{"formula": "melt-quenched amorphous Si–Zr–Ca–O (16.4 at.% Si, 10.6 at.% Zr, 9.5 at.% Ca and 63.5 at.% O)", "xc": "ML-r²SCAN+rVV10", "remark": "a learned potential made the glass", "formation energy per atom [eV per atom]": -3.30}
{"formula": "amorphous Sn84Mo9Zn7 oxide", "xc": "ML-r²SCAN+rVV10", "remark": "a learned potential made the glass", "formation energy per atom [eV per atom]": -1.78}
{"formula": "a-YFeC (atomic ratio Y:Fe:C = 73:20:7)", "xc": "ML-r²SCAN", "remark": "a learned potential made the glass", "formation energy per atom [eV per atom]": 0.12}
{"formula": "a-FeCoBP (atomic ratio Fe:Co:B:P = 69:16:10:5)", "xc": "ML-r²SCAN", "remark": "a learned potential made the glass", "formation energy per atom [eV per atom]": 0.01}
{"formula": "melt-quenched amorphous In–Hf–Zn–O (19.4 at.% In, 12.8 at.% Hf, 6.6 at.% Zn and 61.2 at.% O)", "xc": "ML-r²SCAN+rVV10", "remark": "a learned potential made the glass", "formation energy per atom [eV per atom]": -2.47}
{"formula": "amorphous Ni43Nb26P31", "xc": "ML-r²SCAN", "remark": "a learned potential made the glass", "formation energy per atom [eV per atom]": -0.58}
{"formula": "amorphous Zr59Sr41 oxide", "xc": "ML-r²SCAN+rVV10", "remark": "a learned potential made the glass", "formation energy per atom [eV per atom]": -3.52}
{"formula": "melt-quenched amorphous AlSiNH (atomic ratio Al:Si:N:H = 53:23:16:8, 2.419 g/cm3)", "xc": "ML-r²SCAN+rVV10", "remark": "a learned potential made the glass", "formation energy per atom [eV per atom]": -0.23}